Machine-learning estimates, not calculations

Q: What does estimated r2SCAN+rVV10 give for tetragonal CuAu(101) on rhombohedral SbI3(0001) (remark: this method failed a lab check: work of separation)?
A: The work of separation is 0.6 J/m².

Task: estimate the estimated r2SCAN+rVV10 result for cubic Rb2Se(111) on rhombohedral Bi2Se3(0001).
Answer: work of separation 0.2 J/m²

Task: estimate the estimated r2SCAN+rVV10 result for bcc Ta(110) on rhombohedral TlSbTe2(0001) (remark: this method failed a lab check: work of separation).
Answer: work of separation 1.7 J/m²

Q: What does estimated r2SCAN+rVV10 give for rock-salt TbTe(100) on fcc Pb(100)?
A: The work of separation is 0.7 J/m².

Task: estimate the estimated r2SCAN+rVV10 result for hexagonal LiO(10-10) on orthorhombic Ca2SnO4(010).
Answer: work of separation 1 J/m²

Q: What does estimated r2SCAN+rVV10 give for tetragonal Ba2SnO4(001) on orthorhombic CaCl2(100)?
A: The work of separation is 0.2 J/m².

Q: What does estimated r2SCAN+rVV10 give for monoclinic CoGe(100) on cubic CoSi(110)?
A: The work of separation is 3.2 J/m².

Task: estimate the estimated r2SCAN+rVV10 result for the Sc(0001)/ZrC(001) interface (remark: this method has passed no lab check, and failed one on pairs that react).
Answer: work of separation 2.9 J/m²